Approximate values from a learned model for possibly hypothetical materials:

Sr6YRhB6O18 [R-3, no. 148]
functional: ML-r2SCAN
total infrared intensity: 24446 km/mol

LuSi3N5 [P212121]
functional: ML-r2SCAN
total infrared intensity: 11429 km/mol

CrSc7S12 [R32, no. 155]
functional: ML-r2SCAN+rVV10 and r2SCAN
total infrared intensity: 13752 km/mol

NbLi7O6 [R3, no. 146]
functional: ML-r2SCAN
total infrared intensity: 10258 km/mol

Zr2O(TaO4)2 [P-6m2]
functional: ML-r2SCAN
total infrared intensity: 21548 km/mol

NaUO6N [Cmce, no. 64]
functional: ML-r2SCAN+rVV10 and r2SCAN
total infrared intensity: 5268 km/mol

Fe4GeTe3Se4 [P21/c, no. 14]
functional: ML-r2SCAN
total infrared intensity: 1449 km/mol

SrSeY2O5 [P21/c, no. 14]
functional: ML-r2SCAN
total infrared intensity: 6376 km/mol